Please note that all values here are machine-learned estimates of the indicated method's results, not actual calculations or measurements. Some random noise has been added.

At the ML-r2SCAN level, the bulk-to-interface segregation energy for the Mn interstitial at the SiGe(001) face beneath a layer of Rh (fcc) (remark: an idealized interface) is -1.5 eV.
Within the ML-HSE06 approximation, the defect-defect binding energy for wurtzite ZnO in which an empty Zn lattice site has captured an extra Hf atom between lattice sites (remark: all defects neutral) takes the value 8.34 eV.
For the relaxed work of separation (cost per unit area of detaching the film, with the impurity on the more favourable face) of α-MoB-type WB(112) covered first with 7.8 atoms of N per square nanometre and then with RuAl(110) (remark: not checked against measurements), ML-r2SCAN yields about 2.27 J/m2.
ML-HSE06 puts the defect-pair binding energy for the 1NN complex of Br at a site normally held by Si with an extra N atom between lattice sites in silicon (remark: all defects neutral) at about 1.7 eV.
